Estimates for ideal, clean interfaces

ML-r²SCAN+rVV10 run on MnBi(10-10)/AlF₃(11-20) interface (remark: this method failed a lab check: work of separation) finished: work of separation = 0.37 J m⁻²
ML-r²SCAN+rVV10 run on Pt₂Ge₃(100)/TaNi₂(001) interface finished: work of separation = 3.7 J m⁻²
ML-r²SCAN+rVV10 run on I41/amd Mo2N(001) on Pm-3m YZn(100) finished: work of separation = 2.92 J m⁻²
ML-r²SCAN+rVV10 run on V₃B₂(110)/ZnGa₂O₄(110) interface (remark: this method failed a lab check: work of separation) finished: work of separation = 4.06 J m⁻²
ML-r²SCAN+rVV10 run on C2/c ZnSiO3(110) on F-43m ZnS(110) finished: work of separation = 0.45 J m⁻²
ML-r²SCAN+rVV10 run on Ni₃Se₂(10-11)/NdSe₂(100) interface (remark: this method failed a lab check: work of separation) finished: work of separation = 1.11 J m⁻²
ML-r²SCAN+rVV10 run on TiAl₃(001)/LaMg(110) interface finished: work of separation = 2.45 J m⁻²
ML-r²SCAN+rVV10 run on Nb₃Si₂(100)/Ho(10-10) interface finished: work of separation = 3.36 J m⁻²
ML-r²SCAN+rVV10 run on P-6m2 TaN(10-10) on Fd-3m LaRh2(100) finished: work of separation = 2.59 J m⁻²
ML-r²SCAN+rVV10 run on MgAg(100)/YB₁₂(100) interface finished: work of separation = 2.44 J m⁻²
ML-r²SCAN+rVV10 run on Ag(110)/AlTi₄N₃(0001) interface finished: work of separation = 2.99 J m⁻²
ML-r²SCAN+rVV10 run on P21/c ZnAs2(100) on P-4m2 Ga2AsP(001) [zincblende (100)] finished: work of separation = 1.03 J m⁻²
ML-r²SCAN+rVV10 run on CoGa₃(100)/Sm(0001) interface finished: work of separation = 2.9 J m⁻²
ML-r²SCAN+rVV10 run on Pt(111) on top of brookite-type TiO₂(001) (remark: this method failed a lab check: a work of adhesion's change between two substrates) finished: work of separation = 1.18 J m⁻²
ML-r²SCAN+rVV10 run on AgScO₂(01-12)/SiC₂N₄(100) interface finished: work of separation = 0.9 J m⁻²
ML-r²SCAN+rVV10 run on P63mc CuI(10-10) on I4/mmm Ba2PbO4(112) finished: work of separation = 0.66 J m⁻²